Mn$_{2}$KO$_{4}$ (P$\bar{1}$, triclinic) by ML-r²SCAN+U -> shear modulus 38.4 GPa